Calculated results with some random noise added

compound; space group; case; theory; remark; result
monoclinic HfO2; -; F on O's site next to S on O's site; approximate HSE06; a level of F_O–S_O may be missing; defect-pair binding energy for F_O(+1) + S_O(+2) → F_O–S_O(+3) -0.11 eV
HfZrO4; Pc; substitutional N on the O sublattice next to Ta on the Hf site, an ordered alloy; approximate HSE06; -; complex binding energy for total charge -1 -0.23 eV
wurtzite GaN; P63mc; Cd_Ga substitution next to fluorine in place of one nitrogen atom; approximate HSE06; -; energy released by the reaction Cd_Ga(-1) + F_N(0) → Cd_Ga–F_N(-1) 0.9 eV